Estimated by a model fitted to DFT

{"formula": "cubic TiW(100) [bcc (100)] on top of cubic LaP(100)", "xc": "ML-r²SCAN+rVV10", "remark": "this method failed a lab check: work of separation", "interface separation energy [J/m2]": 2.71}
{"formula": "cubic CoSi2(110) on top of cubic LiBr(100)", "xc": "ML-r²SCAN+rVV10", "remark": "this method failed a lab check: work of separation", "interface separation energy [J/m2]": 0.33}
{"formula": "tetragonal Pt2Si(112) on top of MgCu2-type HfMo2(100)", "xc": "ML-r²SCAN+rVV10", "interface separation energy [J/m2]": 4.53}
{"formula": "bcc Cs(110) on top of D8m W5Si3(101)", "xc": "ML-r²SCAN+rVV10", "interface separation energy [J/m2]": 0.98}
{"formula": "CsCl-type HoMg(110) on top of monoclinic Cu6Sn5(001)", "xc": "ML-r²SCAN+rVV10", "interface separation energy [J/m2]": 2.59}
{"formula": "hexagonal MnSb(10-10) on top of tetragonal AgAlSe2(101)", "xc": "ML-r²SCAN+rVV10", "remark": "this method failed a lab check: work of separation", "interface separation energy [J/m2]": 0.71}
{"formula": "cubic ZrRu(110) on top of orthorhombic Ba3P4(010)", "xc": "ML-r²SCAN+rVV10", "remark": "this method failed a lab check: work of separation", "interface separation energy [J/m2]": 2.09}
{"formula": "cubic BaF2(111) on top of hexagonal Na3As(0001)", "xc": "ML-r²SCAN+rVV10", "interface separation energy [J/m2]": 0.44}